Machine-learning estimates, not calculations

- In (101) on top of LaRh (111): ML-r2SCAN+rVV10 work of separation 1.91 J/m²
- Re (0001) on MoB2 (01−12): ML-r2SCAN+rVV10 (remark: this method has passed no lab check, and failed one on pairs that react) work of separation 4.27 J/m²